Compound  Symmetry  Case  Method  Remark  Result
Ru5H5N5Se5  C2/c  -  ML-r²SCAN+rVV10  -  hole mass 0.92 m_e
In₀.₁₂₅Al₀.₈₁₂₅Ga₀.₀₆₂₅As₀.₈₇₅Sb₀.₁₂₅/Al₀.₄₃₇₅Ga₀.₅₆₂₅As₀.₂₅Sb₀.₇₅, (001) orientation, at the in-plane lattice constant of GaAs₀.₃₅₇Sb₀.₆₄₃  -  -  ML-HSE06 + spin-orbit coupling  this method failed a lab check  electron barrier from the first layer into the second 0.27 eV
Sc6Ta12Cu3C5Se4  P-42m  -  ML-r²SCAN  -  formation energy -0.69 eV per atom
PbBr₄  #156  -  ML-r²SCAN+U  -  mean electron effective mass 0.61 electron masses
MgAg₂SiS₄  #7  at a temperature of 300 K  ML-r²SCAN  -  isotopically pure lattice thermal conductivity 0.60 W/(m K)
Tl(0001)–tetragonal zirconia-structured HfO₂(001) interface  -  -  ML-r²SCAN+rVV10 with HSE06 band edges  -  electron barrier 1.26 eV
AlKTl₂F₆  #225  -  ML-r²SCAN  -  mean electron effective mass 0.57 electron masses
V6Ru5Rh  C2/m  -  ML-r²SCAN  -  estimated band gap 0.00 eV